| Compound | Space group | Case | Functional | Remark | Result |
|---|---|---|---|---|---|
| (100)-oriented Pt₂Ir₁₃ surface | P-1 | - | ML-DFT-r2SCAN | - | vacuum work function 5.46 eV |
| (101)-oriented Pt₁₂Mn₃Sc surface | P4/mmm | - | ML-DFT-r2SCAN | - | vacuum work function 4.76 eV |
| aluminum containing dissolved rhenium at 800 kelvin | - | - | ML-DFT-r2SCAN | - | segregation free energy at grain boundaries (ΔF_seg) -0.29 eV |
| Mg4(CN2)N2 | Pnma | C on Mg's site, in the growth that favours it most | ML-r²SCAN with HSE06 band edges | further charges may be stable | energy of defect formation with the Fermi level at the gap centre 3.48 eV |
| V₃NbMn₁₆O₄₀ | Pna2₁ | - | ML-r²SCAN+U, with HSE06's ε∞ | - | low-frequency dielectric constant 15.9 |
| orthorhombic FeB₄ | - | vacancy-mediated boron self-diffusion, path: the easiest | ML-r²SCAN on a learned potential's paths | - | migration barrier 1.17 eV |
| PdNi₁₂Ga₂In₂Al₄ | Cm | - | ML-DFT-r2SCAN | - | heat of formation -0.37 eV atom⁻¹ |
| Sr8NiFe6CoSe24 | P4/mmm | neutral Se vacancy, Se-rich | ML-DFT-r2SCAN | - | formation enthalpy 0.43 eV |